Estimates from a network trained on simulations for possibly hypothetical materials (not simulated directly)

With ML-r2SCAN+rVV10, we obtain for CuZn (110) on top of α-MoB-structured WB (110) (remark: this method failed a lab check) an interface separation energy of 3.01 J m-2.